Machine-learning estimates (not simulated directly)

Calculations on amorphous Sn70Si20In10 oxide with ML-r2SCAN+rVV10 (remark: a learned potential made the glass) yield a Young's modulus of 108 GPa. Calculations on amorphous B76N24 at 3.126 g/cm³ with ML-r2SCAN+rVV10 (remark: a learned potential made the glass) yield a Young's modulus of 618 GPa. Calculations on amorphous La70Zr21Fe9 oxide with ML-r2SCAN+rVV10 (remark: a learned potential made the glass) yield a Young's modulus of 88 GPa. With ML-r²SCAN, we obtain for melt-quenched amorphous Zr$_{0.55}$Cu$_{0.45}$ (remark: a learned potential made the glass; the modulus is about 15% above a fully relaxed glass's) a Young's modulus of 76 GPa. With ML-r2SCAN+rVV10, we obtain for glassy Mg$_{0.36}$B$_{0.54}$N$_{0.1}$ (2.881 g/cm3) (remark: a learned potential made the glass) a Young's modulus of 237 GPa. With ML-r2SCAN+rVV10, we obtain for amorphous Al54Hf25Zr12Sr9 oxide (remark: a learned potential made the glass) a Young's modulus of 133 GPa. Calculations on amorphous La66Si34 oxynitride with 16% N with ML-r2SCAN+rVV10 (remark: a learned potential made the glass) yield a Young's modulus of 82 GPa. Calculations on glassy Si$_{0.57}$B$_{0.19}$Y$_{0.15}$Ta$_{0.09}$O$_{1.88}$ with ML-r2SCAN+rVV10 (remark: a learned potential made the glass) yield a Young's modulus of 62 GPa.